Surrogate-model predictions for real and hypothetical materials (not calculations)

Compound & Symmetry & Case & Functional & Remark & Result \\
\hline
Si0.64Al0.18La0.18O1.82 glass & - & - & ML-DFT (r2SCAN) & a learned potential made the glass & ΔE_f -3.10 eV/atom \\
P-3m1 Pr2O2S(0001)/P-3m1 SnS2(0001) heterojunction & - & - & ML-r²SCAN+rVV10 with HSE06 band edges & 4f levels left out & hole barrier from Pr2O2S into SnS2 1.52 eV \\
ZrMo6S8 & P1 & (012) facet & ML-DFT (r2SCAN) & - & surface formation energy 0.64 J m-2 \\
silicon titanium indium oxynitride glass (Ti/(Si+Ti+In) = 0.16, In/(Si+Ti+In) = 0.06, N/(N+O) = 0.39) & - & - & ML-hybrid DFT (HSE06) & a learned potential made the glass & predicted energy gap including band tails 3.02 eV \\
SiGa3V4O16 & Amm2 & - & ML-r²SCAN+U & - & heat of formation -2.36 eV/atom \\
Cu2InVS4 & Ama2 & S antisite on the In site, defect formation energy minimized over growth conditions & ML-r²SCAN+rVV10 with HSE06 band edges & further charges may be stable & midgap formation energy 1.39 eV \\
Ca & Im-3m & dilute Ge solute & ML-DFT (r2SCAN) & - & E_sol relative to the pure solute element -0.88 eV \\
Zr2Cu/CdSe(0001) Schottky junction & - & - & ML-r²SCAN with HSE06 band edges & this method failed a lab check & n-type Schottky barrier -0.49 eV \\
Sr3Ge2O7 & I4/mmm & diffusion of interstitial Sr, ion charge: 2, path: the easiest & ML-r²SCAN on a learned potential's paths & - & migration energy barrier 1.28 eV \\
silicon aluminum yttrium oxynitride glass (Al/(Si+Al+Y) = 0.19, Y/(Si+Al+Y) = 0.16, N/(N+O) = 0.14) & - & - & ML-DFT (r2SCAN) & a learned potential made the glass & dielectric constant κ (static) 7.37 \\
RuPS & P21/c & F on S's site, in the growth that favours it most & ML-r²SCAN with HSE06 band edges & further charges may be stable & midgap formation energy 2.19 eV \\
K4SrNp3O12 & Im-3m & - & ML-DFT (r2SCAN) & - & m_h* 23.3 m_e \\
Sc & Im-3m & (001) facet & ML-DFT (r2SCAN) & - & vacuum work function 3.17 eV \\
Ca2IrAgN & P6_3/mcm & - & ML-DFT (r2SCAN) & - & unscreened plasma frequency 4.69 eV \\
Ag3Ca4(N3)3F8 & C2/m & - & ML-r²SCANh & without LO-TO splitting & highest phonon wavenumber at q = 0 (without LO–TO splitting) 2411 cm⁻¹ \\
La15Sc2Pt12 & Pm-3m & - & ML-DFT (r2SCAN) & - & unscreened plasma frequency 3.15 eV \\
K2Cu(SeO4)2 & P-1 & (001) facet & ML-r²SCAN+U+rVV10 & - & surface formation energy 0.26 J m-2 \\
Mo3Ti2 & R-3m & diffusion of interstitial Ti, path: the easiest & ML-r²SCAN on a learned potential's paths & - & migration energy barrier 0.32 eV \\
Gd2Bi3BTe3O18 & C2/c & - & ML-hybrid DFT (HSE06) & - & predicted bandgap energy 4.14 eV \\
Cu2HgGeS4 & Pmn2_1 & F dopant on a S site, defect formation energy minimized over growth conditions & ML-r²SCAN with HSE06 band edges & further charges may be stable & midgap formation energy 0.90 eV \\
YCo2Ga2 & P4/nmm & (113) facet & ML-DFT (r2SCAN) & - & surface formation energy 1.53 J m-2 \\
CaNb2O6 & C2/m & neutral O vacancy, O-rich & ML-DFT (r2SCAN) & - & formation energy E_f 5.86 eV \\
La5Pb2Al2 & Cmce & (001) surface & ML-r²SCAN+rVV10 & - & vacuum work function 2.71 eV \\
Ba2BiAlS5 & Cmc21 & (110) surface & ML-DFT (r2SCAN) & - & E_vac − E_VBM 5.05 eV \\
CuZnP & F-43m & (110) surface & ML-DFT (r2SCAN) & - & vacuum work function 4.57 eV \\
CsTa3Tl7Br5Cl18 & P2_1 & - & ML-r²SCAN+rVV10 & - & m_h* 2.80 m_e \\
amorphous Ho2Ti2O7/GaSb gate stack & - & - & ML-r²SCAN with hybrid band edges & a learned potential made the glass; this method failed a lab check; 4f levels left out & electron barrier height 1.50 eV \\
YCuHg6Zn8Se8S8 & Cm & (001) surface & ML-r²SCAN+rVV10 & - & surface formation energy 0.50 J m-2 \\
La2Pt2Cu & C2/c & - & ML-DFT (r2SCAN) & - & unscreened plasma frequency 2.56 eV \\
CdTi2U3O12 & P3m1 & - & ML-DFT (r2SCAN) & - & bulk modulus B_0 170 GPa \\
AgS & C2/c & diffusion of interstitial S, path: the easiest & ML-r²SCAN+rVV10 on a learned potential's paths & - & migration energy barrier 0.56 eV \\
La2PdAs & Cmcm & La and Pd on each other's sites, charge: 0 & ML-DFT (r2SCAN) & - & formation energy of a pair of neighbouring anti-site defects 3.08 eV \\